Surrogate-model predictions

compound	functional	remark	result
Fm-3m Al(100) on I41/a BaWO4(001)	ML-predicted r2SCAN+rVV10	this method failed a lab check: work of separation	work per unit area to separate the interface into two free surfaces 0.58 J/m^2
Im-3m Ta(110) on Fm-3m TbAs(100)	ML-predicted r2SCAN+rVV10	-	work per unit area to separate the interface into two free surfaces 2.6 J/m^2
P63/mmc PdTe(10-10) on Fm-3m HoTe(100)	ML-predicted r2SCAN+rVV10	-	work per unit area to separate the interface into two free surfaces 1.13 J/m^2
P63/mmc Lu(0001) on Fddd TiSi2(111)	ML-predicted r2SCAN+rVV10	-	work per unit area to separate the interface into two free surfaces 3.22 J/m^2
I4/mmm In(110) on I4/mmm Bi2O2Se(101)	ML-predicted r2SCAN+rVV10	this method failed a lab check: work of separation	work per unit area to separate the interface into two free surfaces 0.63 J/m^2
P-62m TaN(10-11) on Pnma BaCO3(101)	ML-predicted r2SCAN+rVV10	this method failed a lab check: work of separation	work per unit area to separate the interface into two free surfaces 1.29 J/m^2
Zr(0001)/ZnO(10−10) interface	ML-predicted r2SCAN+rVV10	this method failed a lab check: a work of adhesion's change between two substrates	reversible work per unit area to separate the interface into two free surfaces 2.81 J/m^2
P4/mmm TiAl(001) on P6/mmm YSi2(11-20)	ML-predicted r2SCAN+rVV10	-	work per unit area to separate the interface into two free surfaces 3.27 J/m^2
Pm-3m Ti3InN(111) on P63/mmc Zr(0001)	ML-predicted r2SCAN+rVV10	-	work per unit area to separate the interface into two free surfaces 3.81 J/m^2
Immm Nb3B4(001) on 4H SiC(10-10)	ML-predicted r2SCAN+rVV10	this method failed a lab check: work of separation	work per unit area to separate the interface into two free surfaces 4.46 J/m^2
Fd-3m LaPt2(111) on Fm-3m Pb(111)	ML-predicted r2SCAN+rVV10	-	work per unit area to separate the interface into two free surfaces 1.93 J/m^2
Im-3m Ta(110) on Fm-3m SnTe(100)	ML-predicted r2SCAN+rVV10	this method failed a lab check: work of separation	work per unit area to separate the interface into two free surfaces 2.93 J/m^2